Output of a DFT surrogate.

ML-HSE06 with spin–orbit coupling gives the In0.125Al0.8125Ga0.0625N–Ga0.8125In0.1875N heterointerface on a (0001) GaN substrate (remark: this method failed a lab check) a hole barrier from the first layer into the second of -0.63 eV.

ML-DFT-r2SCAN predicts that Al3Fe9Ru3W [Cmmm, No. 65] has a formation energy of -0.13 eV/atom.

ML-DFT-r2SCAN gives Ti2N on H-terminated diamond(111) an interface energy of 1.35 J/m².

ML-DFT-r2SCAN predicts that a neutral vacant nickel site (VNi) in La12Ni6Sb [Im-3, No. 204] (Ni-rich) has a formation energy of 0.75 eV.

ML-r2SCAN+rVV10 gives a neutral vacant sulfur site (VS) in ordered Hf0.5Ti0.5S3 [P-1, No. 2] (S-rich) a formation energy of 0.43 eV.

ML-HSE06 with spin–orbit coupling gives the InP–AlSb0.25P0.75 heterointerface on a (110) Ge substrate (remark: this method failed a lab check) an electron barrier from the first layer into the second of 0.08 eV.

ML-DFT-r2SCAN gives Cs2Cd2CaO4 [Cmce, No. 64] a mean lattice thermal conductivity with one isotope of each element at 300 K by the Boltzmann equation in r2SCAN of 1.31 W/(m K).

ML-DFT-r2SCAN predicts that a (10-1)-oriented ytterbium disilicate surface [C2/m, No. 12] (from the bulk band edges) has an ionization potential of 6.94 eV.